Q: What does ML-r2SCAN meta-GGA give for Sr2Y4Si5Pd6Pt4 in P-3m1?
A: The SOC-corrected cohesive energy is 5.22 eV/atom.

Q: What does ML-r2SCAN meta-GGA give for Ni3Cu2Pd in P-3m1?
A: The SOC-corrected cohesive energy is 4.24 eV/atom.

Q: What does ML-r2SCAN meta-GGA give for Pt3Ga2ErSe4 in R3m?
A: The SOC-corrected cohesive energy is 4.29 eV/atom.

Task: estimate the ML-r2SCAN meta-GGA result for RhIr5La4Ca2 in Cmmm.
Answer: SOC-corrected cohesive energy 5.42 eV/atom

Q: What does ML-r2SCAN meta-GGA give for AgKSO4 in P6_3?
A: The SOC-corrected cohesive energy is 4.09 eV/atom.

Q: What does ML-r2SCAN meta-GGA give for V6O2In in C2/m?
A: The SOC-corrected cohesive energy is 4.96 eV/atom.

Q: What does ML-r2SCAN meta-GGA give for W9RhMo2Mn3Ta6 in Cmcm?
A: The SOC-corrected cohesive energy is 6.85 eV/atom.

Q: What does ML-r2SCAN meta-GGA give for Cu6CoSn2 in Immm?
A: The SOC-corrected cohesive energy is 3.70 eV/atom.

Q: What does ML-r2SCAN meta-GGA give for GaHfRh2 in Pmmn?
A: The SOC-corrected cohesive energy is 5.75 eV/atom.

Task: estimate the ML-r2SCAN meta-GGA result for Sr2ScPt4Si3 in P-4m2.
Answer: SOC-corrected cohesive energy 5.26 eV/atom

Task: estimate the ML-r2SCAN meta-GGA result for ZnRh3Sr3 in Cmcm.
Answer: SOC-corrected cohesive energy 3.59 eV/atom

Q: What does ML-r2SCAN meta-GGA give for AlTi2Nb2 in Cmmm?
A: The SOC-corrected cohesive energy is 5.27 eV/atom.